ML-r²SCAN+rVV10 with HSE06 band edges gives the TmAu(110) (Pm-3m)/Cs2S3(110) (Cmc2_1) interface (remark: this method failed a lab check; 4f levels left out) an n-type barrier height of 1.05 eV.
ML-BEEF-vdW, on RPBE's structures gives the (121) surface of Ni2RhTe4 [Imma] an E_ads(Cl) from BEEF-vdW of -0.19 eV.